ML estimates (not first-principles results).

(1 3 3) Ba3Bi5 surface in Fdd2, #43 by ML-DFT (r2SCAN) => γ_surf 0.37 J m⁻²
Li2MgHgP2 in I-42d, #122, Sn at the P position (Sn_P) by an ML model of the study of a defect (r²SCAN+rVV10, against HSE06's band edges) (remark: further charges may be stable) => energy of formation of the defect with the Fermi energy at the gap centre, in the growth limit that favours it 1.98 eV
(10-11) SrMg2P2 surface in P-3m1, #164 by ML-DFT (r2SCAN) => VBM depth below vacuum 3.92 eV
In2Si2O7(010) (C2/m)/Ba2TiO4(001) (P2_1/c) heterojunction by ML-r²SCAN+rVV10 with HSE06 band edges => valence-band edge of In2Si2O7 above that of Ba2TiO4 -0.80 eV